Properties predicted by machine learning for possibly hypothetical materials (not first-principles results)

a rhombohedral LaAlO3(10-14)/NdGa2(0001) junction, coincidence cell 4 was studied in ML-r2SCAN+rVV10 (remark: this method failed a lab check), where its work of separation equals 2.06 J/m². Within ML-r2SCAN+rVV10, Pnma Pt2Ge3(001) on P21/m Ta2Se3(10-1) (remark: this method failed a lab check) is found to have a work of separation of 0.74 J/m². an Al(111)/RbLuSe2(10-14) junction was studied in ML-r2SCAN+rVV10 (remark: this method failed a lab check), where its work of separation equals 0.55 J/m². I-42d ZnSiAs2(110) on P63/mmc BaAgSb(0001) was studied in ML-r2SCAN+rVV10 (remark: this method failed a lab check), where its work of separation equals 0.59 J/m². Within ML-r2SCAN+rVV10, R-3m AgInO2(01-12) on Fm-3m CsH(100) (remark: this method failed a lab check) is found to have a work of separation of 0.75 J/m². Within ML-r2SCAN+rVV10, P42/mnm RuO2(110) on Pm-3m BaSnO3(100), fit 3 (remark: this method failed a lab check) is found to have a work of separation of 1.50 J/m². Within ML-r2SCAN+rVV10, Fm-3m TaC(100) on P42/mnm MoO2(101) (remark: this method failed a lab check) is found to have a work of separation of 2.33 J/m². Within ML-r2SCAN+rVV10, a ferroelectric orthorhombic HfO2(100)/SrTiN2(001) junction (remark: this method failed a lab check) is found to have a work of separation of 1.34 J/m². a Cu2SnTe3(010)/ZnSe(110) junction was studied in ML-r2SCAN+rVV10 (remark: this method failed a lab check), where its work of separation equals 0.35 J/m². Within ML-r2SCAN+rVV10, a Nb3B2(100)/SrZn2As2(10-11) junction (remark: this method failed a lab check) is found to have a work of separation of 2.13 J/m². an Ag(110)/MgSe(100) junction was studied in ML-r2SCAN+rVV10 (remark: this method failed a lab check), where its work of separation equals 0.79 J/m². Fm-3m PbF2(110) on R-3c AlF3(11-20) was studied in ML-r2SCAN+rVV10 (remark: this method failed a lab check), where its work of separation equals 0.99 J/m². Pm-3m PrMg(100) on P63/mmc BN(0001), fit 2 was studied in ML-r2SCAN+rVV10 (remark: this method failed a lab check), where its work of separation equals 0.42 J/m². a Ti3Al(0001)/Si3Ge(112) [diamond structure (110)] junction was studied in ML-r2SCAN+rVV10 (remark: this method failed a lab check), where its work of separation equals 3.45 J/m². a MgBr2(0001)/PdS(001) junction was studied in ML-r2SCAN+rVV10 (remark: this method failed a lab check), where its work of separation equals 0.26 J/m². Within ML-r2SCAN+rVV10, a HfSiS(001)/Ag(111) junction (remark: this method failed a lab check) is found to have a work of separation of 0.90 J/m².